NaBaAcGe3O9 (space group No. 19) by ML-r2SCAN shifted to the HSE06 gap => predicted E_onset − Eg 0.204 eV
Cs2BaPb2Se4 (space group No. 12) by ML-r2SCAN+rVV10 shifted to the HSE06 gap => predicted E_onset − Eg 0.160 eV